Machine-learning estimates, not calculations

Q: What does ML-predicted HSE06 give for B on Si's site next to interstitial Cu in α-quartz SiO2 (space group P3221) (remark: shallow levels aren't counted)?
A: The trap level Et − Ev (+1/0) is 2.74 eV.

Task: estimate the ML-HSE06 result for the vacancy–La complex (V(Hf)–La(Hf)) in monoclinic hafnia (remark: shallow levels aren't counted).
Answer: trap depth Ec − Et (−3/−5) 3.13 eV

Q: What does surrogate r2SCAN give for V(Si)-mediated In(Si) diffusion in 3C-silicon carbide (charge state +3)?
A: The migration barrier is 6.22 eV.

Q: What does ML-HSE06 give for a vacancy of Ga next to interstitial Cl in wurtzite GaN (space group P63mc)?
A: The E_bind for neutral defects (> 0 is attractive) is 4.53 eV.

Task: estimate the ML-predicted HSE06 result for the Sc–B complex (Sc(Ti)–B(Ti)) in tetragonal STO (space group I4/mcm).
Answer: E_bind for EF = Ev + Eg/2 (> 0 is attractive) -0.06 eV

Task: estimate the surrogate HSE06 result for the N–As complex (N(As)–As(Ga)) in CuAu-type In0.5Ga0.5As (atomically ordered alloy) (remark: shallow levels aren't counted).
Answer: trap level Et − Ev (+1/0) 0 eV

Q: What does estimated HSE06 give for Zr on Zn's site next to a vacancy of Zn in zinc-blende ZnS (space group F-43m)?
A: The E_bind for (Zr(Zn)–V(Zn)) (q = -2) from Zr(Zn) (q = 0) + V(Zn) (q = -2) (> 0 is attractive) is 0.34 eV.

Q: What does estimated r2SCAN give for Cr diffusing interstitially in diamond-cubic silicon (charge state +1)?
A: The migration barrier is 0.73 eV.

Q: What does ML-HSE06 give for As on Al's site next to Ge on Al's site in θ-Al2O3 (space group C2/m) (remark: shallow levels aren't counted)?
A: The trap level Et − Ev (+3/+2) is 2.58 eV.

Q: What does estimated HSE06 give for O on Ge's site next to interstitial K in zinc-blende SiGe (space group F-43m) (an ordered alloy)?
A: The E_bind for neutral defects (> 0 is attractive) is 1.37 eV.

Task: estimate the ML-estimated HSE06 result for the Cr–O complex (Cr(i)–O(Zn)) in zincite (zinc(II) oxide) (remark: shallow levels aren't counted).
Answer: trap level Et − Ev (+2/+1) 1.02 eV

Q: What does ML-predicted HSE06 give for the vacancy–Si complex (V(Mo)–Si(Mo)) in molybdenite (molybdenum disulphide) (space group P63/mmc)?
A: The E_bind for (Si(Mo)–V(Mo)) (q = -1) from Si(Mo) (q = 0) + V(Mo) (q = -1) (> 0 is attractive) is 1.18 eV.